Values estimated by a neural network for materials that may not exist

- amorphous Ga5Te77Se18: ML-r²SCAN+rVV10 (remark: a learned potential made the glass) volumetric mass density 5.50 g/cm^3
- BiAl3O6 (bismuth aluminum oxide) [#2]: ML-DFT (r2SCAN) clamped-ion permittivity ε∞ computed with the r2SCAN functional 3.78
- amorphous hafnium silicate–manganese interface: ML-DFT (r2SCAN) (remark: a learned potential made the glass; this method failed a lab check) effective workfunction Φ_eff 4.35 eV
- Ca2Y2TeSe3 [R-3m]: ML-DFT (r2SCAN) G 36.6 GPa
- La4AlSnSe2 [P2/m]: ML-r²SCAN+rVV10 B0 58 GPa
- amorphous In21Sb25Te19Se35: ML-r²SCAN+rVV10 (remark: a learned potential made the glass) E-modulus 26.1 GPa
- P-3m1 Ba3MgNb2O9(11-20) on Pnma Ni2Ge(001), fit 2: ML-r²SCAN+rVV10 (remark: this method failed a lab check) work of separation per unit area 1.42 J/m²
- SnHgF6 (tin mercury fluoride) [#139]: ML-hybrid DFT (HSE06) estimated energy band gap 4.11 eV